Estimates for ideal, clean interfaces

formula & method & remark & work of separation [J/m²] \\
\hline
ZrSiS(001) (P4/nmm) on top of AlInP$_2$(001) (P$\bar{4}$m2) [zincblende (100)] & surrogate r2SCAN+rVV10 & this method failed a lab check: work of separation & 0.39 \\
TaC(110)/Sc(0001) interface & surrogate r2SCAN+rVV10 & this method has passed no lab check, and failed one on pairs that react & 5.03 \\